ML-r²SCAN gives F<sub>4</sub>H<sub>10</sub>N<sub>2</sub>O<sub>17</sub> (P-1, triclinic) a r2SCAN E<sub>g</sub> w/o SOC of 4.03 eV. ML-r²SCAN gives C<sub>16</sub>H<sub>14</sub>Cl<sub>2</sub>W<sub>2</sub>N<sub>6</sub>O<sub>5</sub> (P-1, triclinic) a r2SCAN E<sub>g</sub> w/o SOC of 2.09 eV. ML-r²SCAN gives CsF<sub>20</sub>P<sub>4</sub>Tl (R3, rhombohedral) a r2SCAN E<sub>g</sub> w/o SOC of 6.71 eV. ML-r²SCAN predicts that B<sub>2</sub>Li<sub>2</sub>O<sub>4</sub>Pt<sub>3</sub>Ra<sub>3</sub>S<sub>6</sub> (P-1, triclinic) has a r2SCAN E<sub>g</sub> w/o SOC of 1.63 eV. ML-r²SCAN predicts that Li<sub>8</sub>O<sub>6</sub>Pd (R-3, rhombohedral) has a r2SCAN E<sub>g</sub> w/o SOC of 2.24 eV. ML-r²SCAN gives Tl3Ca2ZnF9 (P-3m1) a r2SCAN E<sub>g</sub> w/o SOC of 4.78 eV. ML-r²SCAN predicts that Na2MnGeCl6 (Cc) has a r2SCAN E<sub>g</sub> w/o SOC of 3.40 eV. ML-r²SCAN predicts that Br<sub>4</sub>K<sub>10</sub>O<sub>3</sub> (I4/mmm, tetragonal) has a r2SCAN E<sub>g</sub> w/o SOC of 1.33 eV.